Values estimated by a neural network for known or invented materials (not calculations).

[ML-r2SCAN with spin–orbit coupling] Li6ICl5 (P3m1): r2SCAN gap with the coupling = 4.74 eV
[ML-r2SCAN with spin–orbit coupling] Sb2Te2S (R-3m, No. 166): r2SCAN gap with the coupling = 0.13 eV
[ML-r2SCAN with spin–orbit coupling] CdZnPBr (I212121): r2SCAN gap with the coupling = 1.81 eV
[ML-r2SCAN with spin–orbit coupling] CoPa2S6 (P21/c): r2SCAN gap with the coupling = 0.33 eV
[ML-r2SCAN with spin–orbit coupling] TcScCsCl3F5 (P1, No. 1): r2SCAN gap with the coupling = 2.35 eV
[ML-r2SCAN with spin–orbit coupling] RuTi3HfS9 (C2/m, No. 12): r2SCAN gap with the coupling = 0.17 eV
[ML-r2SCAN with spin–orbit coupling] Sn2CdZn5KP7 (Pmmn, No. 59): r2SCAN gap with the coupling = 0.52 eV
[ML-r2SCAN with spin–orbit coupling] Pt2KO3 (R-3m, No. 166): r2SCAN gap with the coupling = 0.79 eV
[ML-r2SCAN with spin–orbit coupling] NaH3IN2ClO4 (C2/c): r2SCAN gap with the coupling = 3.83 eV
[ML-r2SCAN with spin–orbit coupling] Li4Cr3UO14 (P-1): r2SCAN gap with the coupling = 2.25 eV
[ML-r2SCAN with spin–orbit coupling] BeK4Sb2 (R-3m, No. 166): r2SCAN gap with the coupling = 1.45 eV
[ML-r2SCAN with spin–orbit coupling] RbCs2PaF8 (I-4m2): r2SCAN gap with the coupling = 4.85 eV